Ga0.875Al0.125N/Zn0.625Mg0.375O interface, coherently strained to (0001)-oriented In0.375Al0.625N by ML-HSE06+SOC (remark: this method failed a lab check) -> VBO (Al0.125Ga0.875N relative to Mg0.375Zn0.625O) 0.3 eV
Ga0.5In0.5P/Al0.8125In0.1875Sb interface, coherently strained to (001)-oriented GaSb by ML-HSE06+SOC (remark: this method failed a lab check) -> VBO (In0.5Ga0.5P relative to In0.1875Al0.8125Sb) -0.4 eV
GaAs0.5Sb0.5/In0.4375Ga0.5625As on AlAs0.75Sb0.25(001) by ML-HSE06+SOC (remark: this method failed a lab check) -> VBO (GaAs0.5Sb0.5 relative to In0.4375Ga0.5625As) 0.4 eV
In0.3125Ga0.6875P/Al0.0625Ga0.9375As on GaAs0.5P0.5(001) by ML-HSE06+SOC (remark: this method failed a lab check) -> VBO (In0.3125Ga0.6875P relative to Al0.0625Ga0.9375As) -0.5 eV
In0.4375Ga0.5625As0.3125P0.6875/GaAs0.8125P0.1875 on GaAs(001) by ML-HSE06+SOC (remark: this method failed a lab check) -> VBO (In0.4375Ga0.5625As0.3125P0.6875 relative to GaAs0.8125P0.1875) -0.2 eV
GaSb0.5P0.5/Al0.9375In0.0625As interface, coherently strained to (001)-oriented InP by ML-HSE06+SOC (remark: this method failed a lab check) -> VBO (GaP0.5Sb0.5 relative to In0.0625Al0.9375As) 0.7 eV
ZnTe0.5S0.5/AlP0.125As0.875 interface, coherently strained to (001)-oriented GaAs by ML-HSE06+SOC (remark: this method failed a lab check) -> VBO (ZnS0.5Te0.5 relative to AlAs0.875P0.125) 0.2 eV
InAs/GaAs interface, coherently strained to (110)-oriented GaAs by ML-HSE06+SOC (remark: this method failed a lab check) -> VBO (InAs relative to GaAs) 0.4 eV
Cd0.5Zn0.5Se/Hg0.125Zn0.25Cd0.3125Mg0.3125Se interface, coherently strained to (001)-oriented Al0.25Ga0.75Sb by ML-HSE06+SOC (remark: this method failed a lab check) -> VBO (Zn0.5Cd0.5Se relative to Hg0.125Zn0.25Cd0.3125Mg0.3125Se) 0.2 eV
GaP0.4375As0.5625/Ga0.6875Al0.3125As interface, coherently strained to (001)-oriented GaAs by ML-HSE06+SOC (remark: this method failed a lab check) -> VBO (GaAs0.5625P0.4375 relative to Al0.3125Ga0.6875As) 0.1 eV
Al0.125Ga0.875N/In0.3125Al0.6875N on In0.045Ga0.955N(0001) by ML-HSE06+SOC (remark: this method failed a lab check) -> VBO (Al0.125Ga0.875N relative to In0.3125Al0.6875N) 0.0 eV
InSb0.25As0.75/In0.0625Al0.25Ga0.6875Sb interface, coherently strained to (001)-oriented In0.75Al0.25As by ML-HSE06+SOC (remark: this method failed a lab check) -> VBO (InAs0.75Sb0.25 relative to In0.0625Al0.25Ga0.6875Sb) -0.3 eV
Al0.8125In0.1875As/Al0.375Ga0.625As0.625Sb0.375 interface, coherently strained to (001)-oriented InP by ML-HSE06+SOC (remark: this method failed a lab check) -> VBO (In0.1875Al0.8125As relative to Al0.375Ga0.625As0.625Sb0.375) -0.6 eV
Zn0.0625Cd0.3125Mg0.625S/Mg0.9375Hg0.0625S interface, coherently strained to (110)-oriented GaAs by ML-HSE06+SOC (remark: this method failed a lab check) -> VBO (Zn0.0625Cd0.3125Mg0.625S relative to Hg0.0625Mg0.9375S) 0.2 eV
Si0.53125Ge0.34375Sn0.125/AlAs interface, coherently strained to (110)-oriented Ge by ML-HSE06+SOC (remark: this method failed a lab check) -> VBO (Si0.53125Ge0.34375Sn0.125 relative to AlAs) 1.0 eV
Si0.6875Ge0.25Sn0.0625/Si0.0625Ge0.90625Sn0.03125 on Si0.875Sn0.125(001) by ML-HSE06+SOC (remark: this method failed a lab check) -> VBO (Si0.6875Ge0.25Sn0.0625 relative to Si0.0625Ge0.90625Sn0.03125) -0.5 eV